Surrogate-model predictions (not first-principles results)

Within ML-r²SCAN, the Ga–Tl antisite pair in Ga8Tl7YTe17 (space group I4mm) (charge: 0) is found to have an energy required to interchange two atoms on nearby lattice sites of 1.5 eV.

Within ML-r2SCAN+rVV10, cubic lanthanum dihydride (111) with a rhombohedral RbLaS2 (0001) overlayer (remark: this method failed a lab check) is found to have a W_sep of 0.2 J/m^2.

GaZrSi metallic glass (atomic ratio Ga:Zr:Si = 70:3:27) was studied in ML-r2SCAN with HSE06's shift (remark: a learned potential made the glass; this method failed a lab check), where its predicted Tauc band gap equals 1.3 eV.

Within ML-PBEsol, SrTeO4 (space group I-43d) is found to have a shear modulus G of 12 GPa.

Within ML-r2SCAN+rVV10, a gallium (010) coating on ditantalum silicide (101) (remark: this method failed a lab check) is found to have a W_sep of 3.1 J/m^2.

HgTiO3 (space group P-1) was studied in ML-HSE06, where its ΔE_f equals -2.0 eV/atom.

Within ML-r2SCAN with hybrid band edges, the amorphous Si0.7Ti0.3O2/germanium interface (remark: a learned potential made the glass; this method failed a lab check) is found to have a CBM of Si0.7Ti0.3O2 relative to Ge of 2.5 eV.

Np8TeSe3S4 (space group Fd-3m) was studied in ML-r2SCAN+rVV10, where its predicted bandgap equals 0.0 eV.

amorphous SiO2/HfO2 with an oxide layer of 50% Ca and 50% Ta was studied in ML-r²SCAN (remark: a learned potential made the glass; this method failed a lab check; the HfO2 is largely crystalline), where its ΔV_th equals -0.47 V.

The (01-13) surface of Er2Cr3FeSiSn3 (space group P-3) was studied in ML-r²SCAN, where its surface energy per unit area equals 1.3 J/m^2.

A neutral S vacancy defect (Vac_S) in Pt2NiS3 (space group I-4m2) (S-rich conditions) was studied in ML-r²SCAN, where its defect formation enthalpy ΔH_f equals 3.3 eV.

Within ML-r2SCAN+rVV10, bilayer InSI (remark: this method failed a lab check) is found to have a work of separation W_sep of 0.21 J/m^2.